These calculated values have been blurred a little, so none is exact

Calculations on Ba on Hf's site next to S on O's site in monoclinic HfO2 (space group P21/c) with approximate HSE06 hybrid DFT (remark: Ba_Hf–S_O(+4) may not be converged; the host may rearrange around Ba_Hf(0)) yield a binding energy of the complex ((Ba_{Hf}-S_{O})•••• formed from Ba_{Hf}× + S_{O}••••, positive means attraction) of 3.95 eV.